Surrogate-model predictions

{"compound": "Re(0001) [P63/mmc]/CaCd2Sb2(01-11) [P-3m1]", "method": "surrogate r2SCAN+rVV10", "remark": "this method failed a lab check: work of separation", "work of separation [J/m²]": 1.96}
{"compound": "WP2(010) [Cmc21]/Bi2MgO6(100) [P42/mnm]", "method": "surrogate r2SCAN+rVV10", "remark": "this method failed a lab check: work of separation", "work of separation [J/m²]": 3.67}
{"compound": "RuAl(100) [Pm-3m]/LuS(100) [Fm-3m]", "method": "surrogate r2SCAN+rVV10", "work of separation [J/m²]": 3.35}
{"compound": "P6/mmm MgB2(10-10) on Fm-3m Cu(110)", "method": "surrogate r2SCAN+rVV10", "work of separation [J/m²]": 3.91}
{"compound": "FeNi3(111) [Pm-3m]/RhF3(0001) [R-3c]", "method": "surrogate r2SCAN+rVV10", "remark": "this method failed a lab check: work of separation", "work of separation [J/m²]": 2.21}
{"compound": "TaB2(0001) [P6/mmm]/Ba2CaWO6(101) [I4/m]", "method": "surrogate r2SCAN+rVV10", "remark": "this method failed a lab check: work of separation", "work of separation [J/m²]": 0.98}
{"compound": "YZn(111) [Pm-3m]/Co2MnSn(111) [Fm-3m]", "method": "surrogate r2SCAN+rVV10", "work of separation [J/m²]": 3.72}
{"compound": "Au(110) [Fm-3m]/PtCoO2(0001) [R-3m]", "method": "surrogate r2SCAN+rVV10", "work of separation [J/m²]": 3.7}
{"compound": "PrHg(110) [Pm-3m]/PtSn2(110) [Fm-3m]", "method": "surrogate r2SCAN+rVV10", "work of separation [J/m²]": 1.9}
{"compound": "CuBS2(101) [I-42d]/Gd3BiO3(001) [C2/m]", "method": "surrogate r2SCAN+rVV10", "work of separation [J/m²]": 1.11}
{"compound": "Ta3B2(100) [P4/mbm]/SrWO4(101) [I41/a]", "method": "surrogate r2SCAN+rVV10", "remark": "this method failed a lab check: work of separation", "work of separation [J/m²]": 1.26}
{"compound": "Ni2Si(100) [Pnma]/MgTe(10-10) [P63mc]", "method": "surrogate r2SCAN+rVV10", "remark": "this method failed a lab check: work of separation", "work of separation [J/m²]": 1.25}
{"compound": "Pm-3m BaSnO3(100) on Pa-3 RuTe2(100)", "method": "surrogate r2SCAN+rVV10", "work of separation [J/m²]": 0.51}
{"compound": "Si(100) [Fd-3m]/CdGeAs2(100) [I-42d]", "method": "surrogate r2SCAN+rVV10", "work of separation [J/m²]": 1.57}
{"compound": "Be(0001) on a TaN(10−10) (tungsten carbide type) substrate", "method": "surrogate r2SCAN+rVV10", "remark": "this method has passed no lab check, and failed one on pairs that react", "work of separation [J/m²]": 1.91}
{"compound": "In2Ge2O7(110) [C2/m]/RbF(100) [Fm-3m]", "method": "surrogate r2SCAN+rVV10", "work of separation [J/m²]": 0.65}
{"compound": "Fm-3m Co2FeAl(111) on P21/m PbTi3O7(001)", "method": "surrogate r2SCAN+rVV10", "remark": "this method failed a lab check: work of separation", "work of separation [J/m²]": 2.25}
{"compound": "Fm-3m Co2MnGe(100) on Cmcm ZrSi2(010)", "method": "surrogate r2SCAN+rVV10", "work of separation [J/m²]": 4.63}
{"compound": "SrF2(110) [Fm-3m]/CoCr2O4(110) [Fd-3m]", "method": "surrogate r2SCAN+rVV10", "work of separation [J/m²]": 1.02}
{"compound": "Ba2TiO4(001) [P21/c]/Mg3Nb6O11(10-10) [P-3m1]", "method": "surrogate r2SCAN+rVV10", "work of separation [J/m²]": 1.68}
{"compound": "Pm-3m Ca3BiN(110) on Pna21 BeSiN2(010)", "method": "surrogate r2SCAN+rVV10", "work of separation [J/m²]": 1.11}
{"compound": "P63/mmc Ti3AlC2(0001) on Fd-3m YIr2(100)", "method": "surrogate r2SCAN+rVV10", "work of separation [J/m²]": 4.5}
{"compound": "BeSe(110) [F-43m]/NaMgF3(010) [Pnma]", "method": "surrogate r2SCAN+rVV10", "work of separation [J/m²]": 0.58}
{"compound": "CuAu3(110) [Pm-3m]/HfTe3(001) [P21/m]", "method": "surrogate r2SCAN+rVV10", "work of separation [J/m²]": 1.29}